Learned estimates of DFT results (not simulated directly)

Formula	Symmetry	Theory	Result
Mg2TaAlB8	P6/mmm, No. 191	ML-r2SCAN	elastic stiffness constant C12 79 GPa
Sr3Ca2Cu2P4	P-3m1	ML-r2SCAN	hole eff. mass (ab plane) 0.239 m₀
TaSbO5	C2/c	ML-r2SCAN	average phonon wavenumber 396 cm-1
Ta7Fe6Ge8	P6/m, No. 175	ML-r2SCAN	E(lowest non-FM order) − E(FM) -48 meV per magnetic atom